Surrogate-model predictions

cubic PbF2(110) grown on tetragonal CuInSe2(110) / surrogate r2SCAN+rVV10 / work of separation W_sep: 0.62 J/m2
tetragonal YB4(100) grown on tetragonal BiOI(001) / surrogate r2SCAN+rVV10 (remark: this method failed a lab check: work of separation) / work of separation W_sep: 0.52 J/m2
cubic Fe4N(110) grown on scheelite-type SrZnF4(001) / surrogate r2SCAN+rVV10 (remark: this method failed a lab check: work of separation) / work of separation W_sep: 0.99 J/m2
Fddd RuAl2(001) on R-3m RbTbS2(10-14) / surrogate r2SCAN+rVV10 / work of separation W_sep: 0.99 J/m2
full-Heusler Co2MnSn(110) grown on tetragonal HgCdTe2(100) [zincblende (110)] / surrogate r2SCAN+rVV10 (remark: this method failed a lab check: work of separation) / work of separation W_sep: 1.25 J/m2
fcc Cu(111) grown on L12 NbRh3(111) / surrogate r2SCAN+rVV10 / work of separation W_sep: 3.97 J/m2
hexagonal close-packed Lu(0001) grown on monoclinic Ta2O5(100) / surrogate r2SCAN+rVV10 (remark: this method failed a lab check: work of separation) / work of separation W_sep: 2.95 J/m2
Pm-3m NbIr3(100) on R32 Ni3S2(10-11) / surrogate r2SCAN+rVV10 / work of separation W_sep: 3.58 J/m2
interface between Pb(001) and Ta2O5(111) / surrogate r2SCAN+rVV10 (remark: this method failed a lab check: a work of adhesion's change between two substrates) / work of separation W_sep: 0.4 J/m2
P4/mbm Mo3B2(201) on Pm-3m NbO(110) / surrogate r2SCAN+rVV10 / work of separation W_sep: 3.36 J/m2
Pmmn TaNi3(001) on P21/m Ta2Se3(10-1) / surrogate r2SCAN+rVV10 / work of separation W_sep: 1.7 J/m2
hexagonal LiPd(0001) grown on hexagonal La10Si8O3(10-10) / surrogate r2SCAN+rVV10 / work of separation W_sep: 2.77 J/m2
tetragonal CdAs2(100) grown on tetragonal LaCuOS(101) / surrogate r2SCAN+rVV10 / work of separation W_sep: 0.73 J/m2
P-421m BaS3(100) on F-43m SiC(100) / surrogate r2SCAN+rVV10 / work of separation W_sep: 3.19 J/m2
interface between Pd(111) and Ni2Si(101) / surrogate r2SCAN+rVV10 (remark: this method has passed no lab check, and failed one on pairs that react) / work of separation W_sep: 4.24 J/m2
tetragonal Zr2Si(101) grown on cubic SrS(100) / surrogate r2SCAN+rVV10 (remark: this method failed a lab check: work of separation) / work of separation W_sep: 1.25 J/m2
hexagonal Mg(10-11) grown on hexagonal WC(10-11) / surrogate r2SCAN+rVV10 / work of separation W_sep: 2.52 J/m2
cubic Sr3SnO(110) grown on cubic FeCo(110) / surrogate r2SCAN+rVV10 / work of separation W_sep: 1.49 J/m2
hexagonal Ba4Ta2O9(10-12) grown on tetragonal InGaSb2(001) [zincblende (100)] / surrogate r2SCAN+rVV10 / work of separation W_sep: 0.77 J/m2
P21/m HfTe3(001) on Fm-3m HfN(100) / surrogate r2SCAN+rVV10 / work of separation W_sep: 1.42 J/m2
Pnma Cr3C2(001) on Fd-3m LaRu2(100) / surrogate r2SCAN+rVV10 / work of separation W_sep: 4.05 J/m2
tetragonal TaAs(103) grown on trigonal Ta2C(0001) / surrogate r2SCAN+rVV10 / work of separation W_sep: 3.83 J/m2
hexagonal Hf5Ge3(10-11) grown on cubic CoSi2(111) / surrogate r2SCAN+rVV10 / work of separation W_sep: 3.36 J/m2
C2/c Cu6Sn5(001) on Fm-3m LaMg3(110) / surrogate r2SCAN+rVV10 / work of separation W_sep: 2.12 J/m2
cubic PbSe(111) grown on trigonal CaZn2As2(0001) / surrogate r2SCAN+rVV10 / work of separation W_sep: 0.52 J/m2
orthorhombic FeAl3Si2(001) grown on orthorhombic OsP2(101) / surrogate r2SCAN+rVV10 (remark: this method failed a lab check: work of separation) / work of separation W_sep: 3.13 J/m2
orthorhombic Pd3Te2(010) grown on CsCl-type TiRe(100) / surrogate r2SCAN+rVV10 / work of separation W_sep: 3.47 J/m2
P-62m Pd2Ge(11-21) on Pm-3m SrTl(111) / surrogate r2SCAN+rVV10 / work of separation W_sep: 1.9 J/m2
cubic Co3O4(100) grown on cubic ZnSe(100) / surrogate r2SCAN+rVV10 / work of separation W_sep: 1.73 J/m2
stannite-type Cu2CdSnTe4(103) grown on trigonal ZrS2(0001) / surrogate r2SCAN+rVV10 / work of separation W_sep: 0.24 J/m2
trigonal TiSe2(0001) grown on B2 ThTe(110) / surrogate r2SCAN+rVV10 / work of separation W_sep: 1.56 J/m2
cation-ordered rock-salt Li3NbO4(110) grown on tetragonal LaOF(001) / surrogate r2SCAN+rVV10 / work of separation W_sep: 1.17 J/m2